Machine-learning estimates, not calculations

* baddeleyite-type HfO2, nearest-neighbour configuration of Ti on the Hf sublattice and a single P atom replacing O: ML-estimated HSE06 binding energy of the complex formed via P_O(+5) + Ti_Hf(0) → P_O–Ti_Hf(+5) 1.23 eV